NiAlK₂F₆ in P-3m1 by ML-HSE06 hybrid DFT → optical permittivity ε_opt 2.1
NiBr₂ (2L) by ML-r2SCAN+rVV10 (remark: this method failed a lab check) → interfacial work of separation 0.22 J m-2
TaCr₂/Si(001) contact, with B segregated at the interface by ML-r2SCAN with HSE06 band edges (remark: this method failed a lab check) → n-SBH 0.5 eV
MoCu₂O₃ in P-1 by ML-vdW-DF3-opt2 → ΔEf -1.3 eV per atom
MgMnSiO4 in Pnma by ML-r2SCAN+U → compression modulus 127 GPa
silver containing dissolved potassium at 800 kelvin by ML-r2SCAN meta-GGA → intergranular segregation free energy -0.8 eV
Au₉Ag₂Ca₃(010) slab in Pban by an ML model of the study of adsorption in HSE06 (starting from r2SCAN's structures) → HSE06-calculated sulfur adsorption energy ΔE_S -1.0 eV
Si₆Br₃N₂O₄F₆ in R-3m by ML-r2SCAN meta-GGA (remark: without LO-TO splitting) → highest-frequency Γ mode without LO–TO splitting 1249 cm^-1
Mn2PtS in F-43m by ML-r2SCAN+rVV10 → predicted band gap 0.0 eV
La6W7O30 in R-3 by ML-r2SCAN+U → electron band mass 8 m_0
Al₂InMg₉ in P4/mmm by ML-r2SCAN meta-GGA → unscreened plasma frequency 7.4 eV
LaAgTe₂(331) slab in Fd-3m by ML-r2SCAN meta-GGA → meta-GGA (r2SCAN) adsorption energy for *C 4.5 eV
ZrO₂ with a crystalline HfTiN₂ overlayer, with 4.5 O/nm² at the interface by ML-r2SCAN meta-GGA (remark: a learned potential made the glass; this method failed a lab check) → effective gate work function φm,eff 4.3 eV
BaLi2SnSe4 in I222 by ML-r2SCAN+rVV10 (remark: without LO-TO splitting) → highest-frequency Γ mode without LO–TO splitting 323 cm^-1
Au₃Y₂Ca in P-3m1 by ML-r2SCAN meta-GGA → ΔEf -0.9 eV per atom
a-Si₀.₄₆Mg₀.₄₃Ta₀.₁₁O₁.₆₃ by ML-r2SCAN meta-GGA (remark: a learned potential made the glass) → formation energy -2.9 eV per atom
NpCs₂I₅Br in I4mm by ML-r2SCAN+rVV10 → effective mass (holes) 1.8 m_0
TiInCa₂S₅ in P-1 by ML-r2SCAN meta-GGA → electron band mass 2.3 m_0
Ti₂ScB₂N₂ in P-6m2 by ML-r2SCAN meta-GGA → shear modulus 209 GPa
TaIrSe₄ (2L) by ML-r2SCAN+rVV10 (remark: this method failed a lab check) → interfacial work of separation 0.34 J m-2
RuSc in Pm-3m by ML-r2SCAN meta-GGA (remark: without LO-TO splitting) → highest-frequency Γ mode without LO–TO splitting 215 cm^-1
Cu2HgSnTeSe3 in Cm by ML-r2SCAN+rVV10 (remark: without LO-TO splitting) → highest-frequency Γ mode without LO–TO splitting 221 cm^-1
PtSi(100) [Pnma]/ZnS(100) [F-43m] contact by ML-r2SCAN+rVV10 with HSE06 band edges (remark: this method failed a lab check) → n-SBH 1.6 eV
Au₁₁Cu₆Mg₃ in Pm-3m by ML-r2SCAN meta-GGA → electrical resistivity at 300 K 7 micro-ohm cm
Cu3Ge2SbO10 in P4mm by ML-r2SCAN meta-GGA → predicted band gap 0.2 eV
NiBe₃₂Te₃₂ in R3m, interstitial hydrogen atom (Hᵢ) by an ML model of the study of a defect (r2SCAN, against HSE06's band edges) (remark: further charges may be stable) → defect formation enthalpy at mid-gap EF under the growth conditions most favourable to the defect 1.4 eV
TiFe₂CdAg₄O₈ in C2/m by ML-r2SCAN meta-GGA → predicted band gap 1.0 eV
SnMnSc(101) slab in Pnma by ML-r2SCAN meta-GGA → meta-GGA (r2SCAN) adsorption energy for *F -2.8 eV
Ga₃Ir₂ in Cm by ML-r2SCAN meta-GGA → predicted band gap 0.0 eV
CdS(11-20) [P6₃mc] on top of Cu₂MgSiSe₄(010) [Pmn2₁] by ML-r2SCAN+rVV10 with HSE06 band edges → valence band offset Ev(CdS) − Ev(Cu₂MgSiSe₄) -0.9 eV
Y₃As₅S in P1 by ML-r2SCAN meta-GGA → predicted band gap 0.0 eV
amorphous Zn77As23 oxide by ML-r2SCAN+rVV10 (remark: a learned potential made the glass) → modulus of elasticity 81 GPa